Hf3Co2O5 (P6_322, no. 182) by ML-r2SCAN -> estimated band gap 0.0 eV